{"formula": "FeTe(10-11) [P6_3/mmc] covered by Ar(111)", "xc": "ML-r2SCAN+rVV10", "remark": "this method failed a lab check", "work of interfacial separation [J/m²]": 0.13}